Approximate values from a learned model for materials that may not exist (not first-principles results)

[ML-DFT-r2SCAN] orthorhombic Y4AuTe3 in Cmmm, orthorhombic: formation enthalpy = -1.40 eV/atom
[ML-r2SCAN+rVV10 with HSE06 band edges] hexagonal Nb2AlC(0001) on top of cubic Rb3AuO(110) (remark: this method failed a lab check): electron injection barrier = 0.68 eV
[ML-DFT-r2SCAN] rhombohedral K2SnTeO6 in R3, rhombohedral, 300 K: isotopically pure lattice thermal conductivity = 5.4 W/m·K
[ML-HSE06 + spin-orbit coupling] In0.125Al0.5Ga0.375Sb/CdS0.625Se0.3125Te0.0625 interface, (001) orientation, at the in-plane lattice constant of GaSb (remark: this method failed a lab check): barrier height for holes going from In0.125Al0.5Ga0.375Sb to CdS0.625Se0.3125Te0.0625 = 1.39 eV
[ML-DFT-r2SCAN] triclinic Y3MgZr5In3 in P-1, triclinic: formation enthalpy = -0.27 eV/atom
[ML-DFT-r2SCAN] tetragonal Sc2Ti6Ge3N10 in P-4, tetragonal: compression modulus = 209 GPa
[ML-HSE06 + spin-orbit coupling] GaSb0.625P0.375/Al0.5In0.5As interface, (001) orientation, at the in-plane lattice constant of GaAs (remark: this method failed a lab check): barrier height for holes going from GaP0.375Sb0.625 to In0.5Al0.5As = 0.77 eV
[ML-r2SCAN+rVV10] Rb3MgBr5 in I4/mcm: compression modulus = 15.3 GPa